KRu2(P2O7)2 [P-1] by ML-HSE => predicted bandgap energy 0.53 eV
RaCo2(PO4)2·H2O [C2] by ML-HSE => predicted bandgap energy 4.80 eV